# Learned estimates of DFT results for materials that may not exist (not calculations)

Formula  Space group  Functional  Remark  top zone-centre optical mode [cm-1]
NaBa4Sb3O  I4/mcm, #140  ML-r2SCAN+rVV10  without LO-TO splitting  313